Machine-learning estimates, not calculations

Q: What does ML-predicted HSE06 give for the Al_Hf-Mo_Hf complex in monoclinic HfO2 (remark: shallow levels aren't counted)?
A: The +2/+1 thermodynamic level (from VBM) is 0.39 eV.